Dy2NbSbO8 (P3m1, trigonal) by ML-r2SCAN meta-GGA => Debye temperature θ_D from the average phonon frequency 690 K
Y4CaAg (R3) by ML-r2SCAN meta-GGA => atomization energy per atom 3.6 eV/atom